Estimated by a model fitted to DFT

estimated HSE06 predicts that a Na interstitial beside Te substituting for O in InGaZnO4 (P2/m) (an ordered alloy) has a pair binding energy (Te_O(+4) + Na_i(+1) → Te_O–Na_i(+5)) of -0.84 eV. surrogate HSE06 predicts that a complex of the Y_Si substitutional defect and Na occupying one Si site at nearest-neighbour separation in alpha-quartz SiO2 (P3221) has a binding energy of the neutral pair of 2.78 eV. ML-HSE06 predicts that a nearest-neighbor pair of substitutional Ta on the Si sublattice and a Sn_Si substitution in β-Si3N4 has a fixed-charge binding energy (q = -2) of 0.9 eV. ML-HSE06 predicts that a nearest-neighbor pair of a P_O substitution and substitutional calcium on the germanium sublattice in rutile GeO2 has a binding energy in the neutral charge state of 2.55 eV. ML-predicted HSE06 predicts that the first-neighbour pair formed by one H atom in an interstitial position and Be occupying one Sc site in bixbyite Sc2O3 has a binding energy of the neutral pair of 5.45 eV. ML-predicted HSE06 predicts that In on Ga's site next to K on Ga's site in wurtzite GaN has a defect-pair binding energy for In_Ga(0) + K_Ga(+1) → In_Ga–K_Ga(+1) of 0.05 eV. ML-estimated HSE06 predicts that the O_F substitutional defect next to C occupying one F site in cubic CaF2 has a reaction energy gain for C_F(-2) + O_F(-1) → C_F–O_F(-3) of -0.82 eV. surrogate HSE06 gives a nearest-neighbor pair of the Zn vacancy and a Te_O substitution in wurtzite ZnO a E_B (neutral) of 3.75 eV. ML-predicted HSE06 predicts that the Be_Ga-Mn_i complex in monoclinic Ga2O3 has a binding energy (positive if they attract) (Be_Ga(-1) + Mn_i(+1) → Be_Ga–Mn_i(0)) of 1.08 eV. ML-HSE06 predicts that La on Ge's site next to interstitial F in zinc-blende SiGe (an ordered alloy) has a pair binding energy at total charge -2 of 0.27 eV. ML-predicted HSE06 predicts that Cl on C's site next to Ti on Si's site in 3C-SiC has a binding energy with pair and constituents neutral of 0.92 eV. surrogate HSE06 gives the Hf-on-Mg substitution and substitutional Mg on the O site on neighbouring sites in rock-salt MgO a binding energy (positive if they attract) (Fermi level at mid-gap) of -0.51 eV. ML-estimated HSE06 gives titanium on the zirconium site paired with titanium replacing a zirconium atom in monoclinic ZrO2 a pair binding energy at total charge -2 of -0.11 eV. estimated HSE06 predicts that Ag replacing a Ga atom paired with Ca at a Ga site in zinc-blende GaP (F-43m) has a binding energy for Ag_Ga(0) + Ca_Ga(-1) + h⁺ → Ag_Ga–Ca_Ga(0) of 0.31 eV. surrogate HSE06 predicts that the nearest-neighbour configuration of the Cu_i defect and one Sn atom in place of a host Si atom in hafnon, HfSiO4 has a binding energy for all-neutral constituents of 1.08 eV. ML-estimated HSE06 gives I at an O site paired with La in place of one Zr atom in Hf0.5Zr0.5O2 in hafnia's polar orthorhombic form, with Hf and Zr in alternate (001) planes a fixed-charge binding energy for I_O(+1) + La_Zr(-1) → I_O–La_Zr(0) of 0.57 eV. estimated HSE06 predicts that substitutional Hf on the In sublattice next to a Sb atom occupying an In site in bixbyite In2O3 (Ia-3) has a binding energy of the pair in charge state +3 of -0.63 eV. ML-predicted HSE06 predicts that a nearest-neighbor pair of substitutional Sr on the W sublattice and Al in place of one W atom in bulk 2H-WSe2 has a binding energy (positive if they attract) (Al_W(-1) + Sr_W(-1) → Al_W–Sr_W(-2)) of 1.04 eV. ML-predicted HSE06 predicts that As on Te's site next to Sc on Cd's site in zinc-blende CdTe has a complex binding energy with E_F at the conduction band's bottom of 0.53 eV. estimated HSE06 gives hafnium at an oxygen site beside copper at a hafnium site in monoclinic HfO2 a binding energy (positive if they attract) (Fermi level at mid-gap) of 5.04 eV. ML-estimated HSE06 gives the F_O-La_Be complex in wurtzite BeO a binding energy, neutral complex from neutral partners of 4.41 eV. ML-predicted HSE06 gives a complex of bismuth on the germanium site and a sodium atom at an interstitial site in germanium a binding energy with the Fermi level at mid-gap of -0.26 eV. estimated HSE06 gives the Ti-on-Al substitution directly beside In at a site normally held by Al in α-Al2O3 a fixed-charge binding energy for In_Al(0) + Ti_Al(+1) → In_Al–Ti_Al(+1) of 0.07 eV. surrogate HSE06 gives silicon on the molybdenum site beside fluorine on the sulfur site in bulk 2H-MoS2 a binding energy (positive if they attract) (between neutral defects) of 1.41 eV. ML-predicted HSE06 gives the P_C-Sc_C pair in C (Fd-3m) a binding energy of the pair in charge state +2 of -0.35 eV. ML-estimated HSE06 gives substitutional Sn on the B site and the N-on-As substitution on neighbouring sites in cubic BAs (F-43m) a charge-neutral pair binding energy of 1.68 eV. ML-HSE06 predicts that a palladium atom occupying a silicon site beside a N_Si substitution in diamond cubic Si has a pair binding energy at total charge +1 of 1.5 eV. ML-estimated HSE06 predicts that the P-on-As substitution paired with S on the As sublattice at nearest-neighbour distance in zinc-blende GaAs has a binding energy (positive if they attract) (between neutral defects) of -0.01 eV. estimated HSE06 predicts that Hf on Al's site next to interstitial Mn in w-AlN has a pair binding energy for a Fermi level at the valence band's top of -1.65 eV. ML-estimated HSE06 predicts that Al on B's site next to In on B's site in cubic BN has a binding energy (attraction positive) for Al_B(0) + In_B(0) → Al_B–In_B(0) of -0.36 eV. surrogate HSE06 gives a single O vacancy as a nearest neighbour of an interstitial Co atom in rutile SnO2 (P42/mnm) an association energy for v_O(0) + Co_i(+1) → v_O–Co_i(+1) of 0.71 eV.